Estimates from a network trained on simulations

ML-r2SCAN gives La2MgIn9As9Pt15 (R-3m) a colour CIELAB (L*) of 76.0.
ML-r2SCAN predicts that La2Mg6In7Co2Cu6 (Pm) has a colour CIELAB (L*) of 81.9.
ML-r2SCAN predicts that tetragonal Ca2Ir4CuAl3 (P-4m2) has a colour CIELAB (L*) of 80.0.
ML-r2SCAN gives orthorhombic Pt3Ni4Sn2Si2 (Immm) a colour CIELAB (L*) of 78.1.
ML-r2SCAN predicts that tetragonal Nb3ZrZn2 (P4/mmm) has a colour CIELAB (L*) of 80.2.
ML-r2SCAN predicts that orthorhombic LaAuInAl (Amm2) has a colour CIELAB (L*) of 81.0.
ML-r2SCAN predicts that Ge4GaPd15 (P4/mmm) has a colour CIELAB (L*) of 85.4.
ML-r2SCAN predicts that orthorhombic MgZrZnIn (Pmmm) has a colour CIELAB (L*) of 75.3.
ML-r2SCAN gives monoclinic TaV3Fe18Te2 (P2/m) a colour CIELAB (L*) of 78.9.
ML-r2SCAN gives Sr2Al3ZnCo3Cu4Tc9 (P-4m2) a colour CIELAB (L*) of 80.9.
ML-r2SCAN gives monoclinic Cu6Ni2Pt7 (P2/m) a colour CIELAB (L*) of 84.9.
ML-r2SCAN gives triclinic LaPdSn (P-1) a colour CIELAB (L*) of 75.0.
ML-r2SCAN gives tetragonal MnPd5C (P4/mmm) a colour CIELAB (L*) of 80.6.
ML-r2SCAN gives orthorhombic NiCrBi (Pmn2_1) a colour CIELAB (L*) of 76.7.
ML-r2SCAN predicts that tetragonal Ca3MnZnPt3 (I-42m) has a colour CIELAB (L*) of 75.9.
ML-r2SCAN+rVV10 gives cubic BiIrO3 (Fd-3m) a colour CIELAB (L*) of 54.6.